{"compound": "hexagonal NaTi2SiO2", "space_group": "P63/mmc", "system": "(10-10) face", "method": "ML-DFT-r2SCAN", "surface energy [J/m2]": 1.08}
{"compound": "Cs2Cu3", "space_group": "Immm", "system": "(013) surface", "method": "ML-r2SCAN+rVV10", "surface energy [J/m2]": 0.27}
{"compound": "monoclinic In7BMo44Ir7", "space_group": "C2/c", "system": "(101) face", "method": "ML-DFT-r2SCAN", "surface energy [J/m2]": 2.64}
{"compound": "tetragonal V2Ru5Rh", "space_group": "I4/mmm", "system": "(110) face", "method": "ML-DFT-r2SCAN", "surface energy [J/m2]": 2.87}